Formula & Symmetry & Case & Theory & Result \\
\hline
CrAcSbO₆ & Cc, no. 9 & - & ML-r²SCAN+U & m_e* 17.2 m0 \\
Rh₂FeCuO₅ & P6₃/mmc, no. 194 & - & ML-r²SCAN+U and HSE06 & optical permittivity ε_opt 7.68 \\
Zr & P63/mmc & dilute Pd solute & ML-DFT-r2SCAN & solution energy relative to the elemental solute -0.47 eV \\
CuCsS₂(001) & Cmcm, no. 63 & - & ML-r²SCAN+rVV10 & E_vac − E_VBM 4.06 eV \\